Approximate values: calculated results with some random noise added.

For oxygen-vacancy-assisted migration of oxygen-site sulfur in trigonal germanium dioxide (#152, α-quartz, q=+2), the migration barrier (along [0 0 1]) at the approximate DFT (r2SCAN) level of theory is about 2.5 eV.
Note that the approximate r²SCAN with HSE06 band edges hole barrier for the TiSb₂/β-Ga₂O₃ (100) interface (remark: this method failed its lab check) is about 4.17 eV.
The conduction offset (film less substrate) that approximate r²SCAN+rVV10 with HSE06 band edges assigns to the ZnTe (110) [F-43m]/CuAlSe₂ (101) [I-42d] heterointerface is about -0.47 eV.
The approximate HSE06 with spin–orbit coupling data give the shift of the electron barrier for Se for Ge in plane 3 (site 3, with 3 Ge and 1 Si as neighbours) at a contact of amorphous Ti0.62(Si,Ge)0.38 on Si0.5Ge0.5, sample 4 as -0.40 eV.
Our approximate hybrid DFT (HSE06) estimate of the segregation energy (from the interior of GaN) for substitutional B on the Al or Ga site at the Al₀.₂₅Ga₀.₇₅N/GaN(0001) heterointerface (2D concentration of 2.85×10¹⁴ atoms per cm²) is 0.02 eV.
Our approximate r²SCAN with HSE06 band edges estimate of the hole barrier for Lu3Si5 on c-BN(001) (remark: this method failed its lab check) is about 1.98 eV.
